Formula & Space group & System & Method & Result \\
\hline
CrO$_3$ & P2$_1$/m & at 300 K & ML-r2SCAN+rVV10 & isotopically pure κ$_{ph}$ 4.9 W/m·K \\
As$_3$CrO$_9$ & P2$_1$/c & at 300 K & ML-r2SCAN+U & isotopically pure κ$_{ph}$ 2.27 W/m·K \\
Sr7CaNb16O48 & Ima2 & at 300 K & ML-r²SCAN & isotopically pure κ$_{ph}$ 1.78 W/m·K \\
Mg2SnO4 & Cmmm & temperature: 300 & ML-r²SCAN & isotope-pure κ$_{ph}$ at T = 300 K, averaged over directions (BTE, r2SCAN) 11.5 W/m·K \\
NY & Fm$\bar{3}$m & at 300 K & ML-r²SCAN & isotopically pure κ$_{ph}$ 21.3 W/m·K \\
Cs$_2$MnO$_4$ & Pnma & at 300 K & ML-r2SCAN+U & isotopically pure κ$_{ph}$ 0.68 W/m·K \\
Ca3Ga2N4 & C2/m & at 300 K & ML-r²SCAN & isotopically pure κ$_{ph}$ 10.2 W/m·K \\
Ca$_2$NiO$_6$Sb & C2/m & at 300 K & ML-r2SCAN+U & isotopically pure κ$_{ph}$ 5.9 W/m·K \\
F$_{11}$OPd$_6$ & C2 & at 300 K & ML-r2SCAN+U & isotopically pure κ$_{ph}$ 4.5 W/m·K \\
Lu$_2$MnSc$_2$Se$_7$ & Cc & - & ML-r²SCAN & isotope-pure κ$_{ph}$ at T = 300 K, averaged over directions (BTE, r2SCAN) 1.43 W/m·K \\
OPScZn & P4/nmm & - & ML-r2SCAN+rVV10 & isotope-pure κ$_{ph}$ at T = 300 K, averaged over directions (BTE, r2SCAN) 6.7 W/m·K \\
Si2Ac2O7 & C2/c & at 300 K & ML-r2SCAN+U & isotopically pure κ$_{ph}$ 1.94 W/m·K \\